# Approximate values from a learned model for known or invented materials (not simulated directly)

crystal & theory & remark & result \\
\hline
F-43m LiAlSi(110) on R-3 MgTiO3(0001) & ML-r2SCAN+rVV10 with HSE06 band edges & - & VBO (LiAlSi relative to MgTiO$_{3}$) 4.40 eV \\
R$\bar{3}$m Ca$_{2}$Pt$_{3}$O$_{8}$ (0001)/R$\bar{3}$m KPrS$_{2}$ (0001) heterostructure & ML-r2SCAN+rVV10 with HSE06 band edges & 4f levels left out & VBO (Ca$_{2}$Pt$_{3}$O$_{8}$ relative to KPrS$_{2}$) 0.11 eV \\
P$\bar{3}$m1 CaMg$_{2}$N$_{2}$ (0001)/P$\bar{1}$ CaGe$_{2}$O$_{5}$ (10$\bar{1}$) heterostructure & ML-r2SCAN+rVV10 with HSE06 band edges & - & VBO (CaMg$_{2}$N$_{2}$ relative to CaGe$_{2}$O$_{5}$) 2.54 eV \\
Pnma YCuS$_{2}$ (100)/P$\bar{3}$m1 Ge$_{2}$As$_{2}$Te$_{5}$ (0001) heterostructure & ML-r2SCAN+rVV10 with HSE06 band edges & - & VBO (YCuS$_{2}$ relative to Ge$_{2}$As$_{2}$Te$_{5}$) -1.13 eV \\
Pnma GeSe(100) on R-3m Bi2Te2S(0001) & ML-r2SCAN+rVV10 with HSE06 band edges & - & VBO (GeSe relative to Bi$_{2}$Te$_{2}$S) 0.48 eV \\
Pm$\bar{3}$m Ca$_{3}$SnO (110)/R$\bar{3}$c LaAlO$_{3}$ (10$\bar{1}$4) heterostructure & ML-r2SCAN+rVV10 with HSE06 band edges & - & VBO (Ca$_{3}$SnO relative to LaAlO$_{3}$) 5.20 eV \\
P-3m1 Ge2Sb2Te5(0001) on Pmc21 AlInN2(010) [wurtzite (10-10)] & ML-r2SCAN+rVV10 with HSE06 band edges & - & VBO (Ge$_{2}$Sb$_{2}$Te$_{5}$ relative to AlInN$_{2}$) 1.26 eV \\
Pnma SrZrO$_{3}$ (001)/R$\bar{3}$m LaCuO$_{2}$ (01$\bar{1}$2) heterostructure, coincidence cell 2 & ML-r2SCAN+rVV10 with HSE06 band edges & - & VBO (SrZrO$_{3}$ relative to LaCuO$_{2}$) -1.54 eV \\